Estimates from a network trained on simulations (not simulated directly)

We ran ML-r2SCAN+rVV10 and r2SCAN on Rb$_{2}$Sn$_{2}$S$_{3}$ (space group C2/c) and found that its hole Fröhlich parameter α$_{h}$ is 2.79.
We ran ML-r2SCAN on PrSCl (space group P4/nmm) and found that its hole Fröhlich parameter α$_{h}$ is 2.38.
We ran ML-r2SCAN+rVV10 and r2SCAN on KGaI$_{4}$ (space group I$\bar{4}$) and found that its hole Fröhlich parameter α$_{h}$ is 4.3.
We ran ML-r2SCAN on Ni$_{2}$WO$_{5}$ (space group C2/m) and found that its hole Fröhlich parameter α$_{h}$ is 3.4.
When AgSbS$_{2}$ (space group R$\bar{3}$) is calculated with ML-r2SCAN, the hole Fröhlich parameter α$_{h}$ is 1.58.
We ran ML-r2SCAN on Ca$_{2}$Cu$_{2}$O$_{5}$ (space group C2/c) and found that its hole Fröhlich parameter α$_{h}$ is 2.61.
We ran ML-r2SCAN on CaY$_{2}$F$_{8}$ (space group C2/m) and found that its hole Fröhlich parameter α$_{h}$ is 12.3.
We ran ML-r2SCAN+rVV10 and r2SCAN on Li$_{12}$B$_{4}$Te$_{3}$S$_{9}$ (space group P1) and found that its hole Fröhlich parameter α$_{h}$ is 2.46.
We ran ML-r2SCAN on AgHoSe2 (space group R-3m) and found that its hole Fröhlich parameter α$_{h}$ is 1.23.
When Ge3O3N2 (space group Cmcm) is calculated with ML-r2SCAN, the hole Fröhlich parameter α$_{h}$ is 2.50.
We ran ML-r2SCAN on K$_{9}$Y$_{2}$InS$_{3}$N$_{4}$ (space group C2) and found that its hole Fröhlich parameter α$_{h}$ is 6.5.
When SrH2 (space group P42/mnm) is calculated with ML-r2SCAN, the hole Fröhlich parameter α$_{h}$ is 2.51.
When CaSc$_{2}$SnO$_{6}$ (space group R3) is calculated with ML-r2SCAN, the hole Fröhlich parameter α$_{h}$ is 5.3.
When Rb5Sc5In8O21 (space group P1) is calculated with ML-r2SCAN, the hole Fröhlich parameter α$_{h}$ is 6.2.
When K$_{6}$CoGe$_{8}$Pd (space group P$\bar{1}$) is calculated with ML-r2SCAN, the hole Fröhlich parameter α$_{h}$ is 2.29.
When Er$_{9}$Cu$_{3}$Si$_{4}$S$_{23}$ (space group Pc) is calculated with ML-r2SCAN, the hole Fröhlich parameter α$_{h}$ is 2.62.